Machine-learning estimates, not calculations

| Formula | Theory | Remark | Work of separation [J/m²] |
|---|---|---|---|
| TaN(001) (rock salt structure) with an Y(0001) overlayer | estimated r2SCAN+rVV10 | this method has passed no lab check, and failed one on pairs that react | 2.7 |